Q: What does ML-r2SCAN+rVV10 give for a (11-21)-oriented surface of SSeW (P-6)?
A: The surface energy is 1.25 J/m².

Task: estimate the ML-r²SCAN result for a (110)-oriented surface of AgNi (Fm-3m).
Answer: surface energy 1.32 J/m²

Task: estimate the ML-r2SCAN+rVV10 result for a (100)-oriented surface of Mg4SSe3 (P-43m).
Answer: surface energy 0.86 J/m²

Task: estimate the ML-r²SCAN result for the (0001) surface of Sr7BeCr4Fe4O24 (R3m).
Answer: surface energy 1.08 J/m²

Task: estimate the ML-r2SCAN+rVV10 result for the (213) surface of Ge2PPt9 (I4/mmm).
Answer: surface energy 1.63 J/m²

Task: estimate the ML-r²SCAN result for the (110) surface of Ca3Ni3Ge (Cmcm).
Answer: surface energy 0.95 J/m²

Task: estimate the ML-r²SCAN result for a (111)-oriented surface of Rb2Te3Zr (Cmcm).
Answer: surface energy 0.19 J/m²

Task: estimate the ML-r²SCAN result for the (20-1) surface of Rb2Ta2WTeO12 (C2).
Answer: surface energy 0.98 J/m²